Estimates, from a fitted model

Columns: ML-estimated forbidden gap [electronvolts]; ML-estimated bulk modulus [gigapascals]; ML-estimated Debye temperature [kelvin]; ML-estimated highest optical phonon frequency [wavenumbers]; ML-estimated atomic volume Ω [Å³]
Na$_2$SiIn$_2$Se$_6$ = 2.64, 23, 180, 439, 28
FeSnS2 = 0.78, 47, 270, 332, 20
manganese oxide MnO$_9$ = 2.17, 14, 250, 1344, 14.5
ZrS$_{0.8}$Te$_{1.2}$ = 0.66, 34, 210, 313, 27
LuMn2O4 = 1.47, 150, 410, 699, 11.8
Sm$_4$Ge$_3$S$_{12}$ = 2.54, 54, 280, 421, 23
YbMn$_2$Sb$_{1.88}$Te$_{0.12}$ = 0.37, 42, 210, 207, 26
Sn$_{0.33}$Ge$_{0.67}$Te = 0.52, 34, 190, 140, 29
KLi2V3O9 [P-1] = 2.83, 32, 350, 1009, 13.5
BaC0.2Se0.8O3 = 4.63, 46, 270, 1104, 16.9
SrCu2SnSe3.95S0.05 = 1.57, 43, 220, 264, 25
Cs2Ag0.2Na0.8SmCl6 = 5.43, 21, 180, 281, 31
Cs$_{0.99}$Rb$_{0.01}$ErSiS$_4$ = 3.65, 26, 210, 551, 27
Mn0.25Hg0.75Sb4S8 = 1.44, 29, 190, 351, 24
rhombohedral praseodymium molybdenum oxide PrMo$_6$O$_8$ [R$\bar{3}$] = 1.01, 170, 430, 664, 12.4
copper iron manganese oxide CuFe$_{0.94}$Mn$_{0.06}$O$_2$ = 1.28, 150, 420, 678, 11.4
Fe$_2$As$_3$H$_6$Rb$_2$TaO$_{11}$ = 2.47, 41, 290, 1959, 13.3
rubidium tantalum molybdenum oxide RbTaMoO$_6$ = 3.25, 72, 320, 1040, 15.8
tetragonal manganese zinc gallium selenide Mn$_{0.54}$Zn$_{0.46}$Ga$_2$Se$_4$ [I$\bar{4}$2m] = 2.41, 48, 240, 283, 24
titanium neodymium bismuth oxide Ti$_2$Nd$_{0.82}$Bi$_{1.18}$O$_7$ = 3.22, 130, 420, 830, 12.5
rubidium thallium sulfide Rb$_{1.84}$Tl$_{0.16}$S = 2.40, 18, 150, 183, 37
molybdenum cadmium oxide Mo$_{2.94}$Cd$_{0.06}$O$_5$ = 0.85, 190, 460, 725, 11.1
InSb1.5As0.5S4Cl = 1.89, 28, 210, 364, 24
Co$_3$Tl$_2$Na$_{12}$Ge$_6$Se$_{20}$ = 1.69, 27, 190, 319, 25
FeTe$_2$Cl$_3$O$_{13}$ = 2.75, 31, 260, 1024, 15.9
orthorhombic strontium palladium copper sulfide SrPdCuS$_3$ [Cmcm] = 1.06, 61, 260, 373, 20
monoclinic Cu$_{1.9}$Ag$_{0.03}$Zn$_{0.98}$Si$_{1.03}$Se$_4$ [Pc] = 2.26, 74, 270, 421, 21
barium zirconium silver selenide BaZrAg$_4$Se$_5$ = 1.37, 43, 170, 242, 25
Al0.25In0.75Sb = 0.63, 49, 220, 308, 33
Nb$_2$Te$_2$O$_9$ = 3.26, 55, 340, 916, 14.3
Dy$_2$S$_{0.03}$O$_{2.97}$ = 4.96, 150, 390, 609, 15.1
Ge$_{0.9}$As$_{0.1}$Te = 0.71, 36, 210, 187, 27